# Machine-learning estimates (not simulated directly)

With ML-DD-RSH-CAM, we obtain for the As_Te defect in InTe (space group R3m, No. 160) (remark: further charges may be stable) an E(0/−1) - E_VBM of 0.00 eV.